# Estimates from a network trained on simulations for known or invented materials (not simulated directly)

compound	theory	remark	ideal work of separation [J/m2]
SnO2(100) on a MgO(100) substrate	ML-r2SCAN+rVV10	this method failed a lab check	1.1
GaS(0001) on a WSe2(0001) substrate, lattice match 2	ML-r2SCAN+rVV10	this method failed a lab check	0.3
ThOS(001) on a NaBiO3(0001) substrate	ML-r2SCAN+rVV10	this method failed a lab check	0.3
Pt2Ge3(100) on a CoSn(0001) substrate	ML-r2SCAN+rVV10	this method failed a lab check	3.2